Within ML-r2SCAN+rVV10, La5Pr5Pd2Se8 (P-3) is found to have a shear modulus of 31.8 GPa. In3YSe6 (C2/m) was studied in ML-r2SCAN+rVV10, where its shear modulus equals 18.6 GPa.